Provenance: each value below was estimated by a machine-learned model emulating the named method, and none was calculated or measured. Some random noise has been added.

With surrogate hybrid DFT (HSE06), the binding energy E_b (isolated defects minus complex) for neutral defects for a defect pair of an interstitial platinum atom and an interstitial fluorine atom in 3C-SiC is 3.2 eV.
If surrogate hybrid DFT (HSE06) is used for a nearest-neighbor Sn_Si–Vac_Ge pair in zinc-blende Si0.5Ge0.5 (ordered alloy structure), the resulting binding energy of the complex for neutral pair from neutral constituents (positive if bound) is 1.0 eV.
With the surrogate hybrid DFT (HSE06) functional, the interstitial detachment energy (cost of moving the added interstitial far from the cluster, all species neutral) for the defect in diamond-cubic Ge (Fd-3m) made by adding a single Na interstitial to the dopant-decorated vacancy BeV works out to 2.4 eV.
[surrogate DFT (r2SCAN)] The interfacial segregation energy (energy at the preferred interface site, taking the semiconductor interior as zero) for interstitial Co at the interface of Si(001) with an overlayer of Sn (remark: an idealized interface) is -1.2 eV.
When interstitial H at the junction of CuSe2 (relaxed from COD 4105298) and Si(001) (remark: an idealized interface) is treated with surrogate DFT (r2SCAN), the bulk-to-interface transfer energy (dopant energy at the best interface site minus that in the semiconductor) is about -0.80 eV.
With the surrogate hybrid DFT (HSE06) functional, the full dissociation energy (cost of separating the cluster into a vacancy and individual dopants, all neutral) for the vacancy-centred SP3V cluster in diamond-cubic Ge (Fd-3m) works out to about 6.9 eV.
Surrogate hybrid DFT (HSE06) predicts the binding energy of the complex (neutral pair from neutral constituents, > 0 is attractive) for the $\mathrm{Mo_{Ge}}$-$\mathrm{Al_{i}}$ associate in α-Ge to be 2.1 eV.
In surrogate hybrid DFT (HSE06), the association energy (positive means attraction) for neutral defects associated with Hf on Ge's site next to interstitial Fe in zinc-blende SiGe (F-43m, an ordered alloy) is 1.67 eV.
Going by surrogate hybrid DFT (HSE06), the binding energy of the complex for neutral pair from neutral constituents (energy released on pairing) for a Ba–Ge defect pair (Ba$_\text{Si}$–Ge$_\text{Si}$) in zinc-blende silicon carbide should be -0.1 eV.
Evaluating the segregation energy (dopant energy at the best interface site minus that inside the semiconductor) for the Nb2AlC/Ge(110) heterointerface hosting interstitial B (remark: an idealized interface) with surrogate DFT (r2SCAN) gives -3.55 eV.
Note on the hydrogen–ruthenium complex (H_O–Ru_i) in rutile SnO2 (P42/mnm): association energy (energy cost of separating the pair) for neutral defects with surrogate hybrid DFT (HSE06) is about 2.36 eV.
With the surrogate hybrid DFT (HSE06) functional, the binding energy of the complex (neutral defects, positive means attraction) for Bi_Si–Zr_i in alpha-quartz silicon(IV) oxide works out to 5.2 eV.
When the Cu_i defect at the boundary between Si(111) and a film of ScSi (CrB type) (remark: an idealized interface) is treated with surrogate DFT (r2SCAN), the segregation energy (negative when the best interface site is more stable than a site inside the semiconductor) is -1.24 eV.
